Properties predicted by machine learning for real and hypothetical materials

Calculations on Au2FeGaO6 in C2/m with ML-r2SCAN meta-GGA yield a F_vib(50 K) of 66.3 meV/atom.
Calculations on Zr2Gd2O5Se2 in I4/mmm with ML-r2SCAN meta-GGA yield a F_vib(50 K) of 50.4 meV/atom.
With ML-r²SCAN+rVV10, we obtain for arsenic trisulfide in C2/m a F_vib(50 K) of 35.4 meV/atom.
With ML-r2SCAN meta-GGA, we obtain for ordered Mg0.2Cd0.8Se in I-4 a F_vib(50 K) of 23.8 meV/atom.
Calculations on Li3CoN6O12 in R-3 with ML-r²SCAN+U yield a F_vib(50 K) of 101.2 meV/atom.
Calculations on Li2V4SiSnS4O10 in Pmn2_1 with ML-r²SCAN+U yield a F_vib(50 K) of 69.8 meV/atom.
Calculations on Ga2TeF4 in P2_1 with ML-r2SCAN meta-GGA yield a F_vib(50 K) of 44.9 meV/atom.
Calculations on GaHfPd2 in Pmmn with ML-r2SCAN meta-GGA yield a F_vib(50 K) of 21.7 meV/atom.